crystal; symmetry; theory; result
AlInMnSe4; I-4; ML-r²SCAN+rVV10; average sound speed v_avg 2.21 km s⁻¹
Lu2O6U; C2/c; ML-r²SCAN; density-of-states mass of conduction electrons 15.3 m0
InPtSi2; P2/m; ML-r²SCAN; electrical resistivity times electron mean free path (ρ·λ) for transport along the best axis 13.9 ×10⁻¹⁶ Ω m²
Bi4SeTe5; Cm; ML-r²SCAN+rVV10 and r²SCAN; maximum longitudinal piezoelectric coefficient d33* 9.7 pC/N
CaHf2IrO8; P-62c; ML-r²SCAN; hole mass parallel to the c-axis 3.8 m0
Mn3Ni4Pd8Sb3; F-43m; ML-r²SCAN; absolute spin polarisation at the Fermi level 20.4 %
BaGa6Mo4Sb6; P3m1; ML-r²SCAN; localized surface plasmon resonance quality factor −ε1/ε2 at 633 nm 0.01
Ir3Si2Sr; P6/mmm; ML-r²SCAN; reflectivity at 633 nm 61.7 %
AsNa3S3; P2_13; ML-r²SCAN and r²SCAN+rVV10; frequency of the highest polar LO mode 376 1/cm
Y18Mg5Al6Sn3SeS46; P3; ML-r²SCAN; integrated intensity of the strongest infrared absorption band 2451 km/mol
Si3Sn3Zr10; P-62m; ML-r²SCAN; tensile modulus 174 GPa
AsIn6Te; Amm2; ML-r²SCAN; perceptual lightness L* 87.2